{"compound": "rhombohedral Hf₃NiS₆", "space_group": "No. 148", "method": "ML-r²SCAN", "unscreened plasma frequency [eV]": 1.52}
{"compound": "trigonal Dy₃MgZr₈", "space_group": "No. 156", "method": "ML-r²SCAN", "unscreened plasma frequency [eV]": 2.03}
{"compound": "trigonal Bi₁₀In₁₀LaMg₈", "space_group": "No. 156", "method": "ML-r²SCAN+rVV10", "unscreened plasma frequency [eV]": 2.38}
{"compound": "rhombohedral LaRu₈Sc₃", "space_group": "No. 160", "method": "ML-r²SCAN", "unscreened plasma frequency [eV]": 3.45}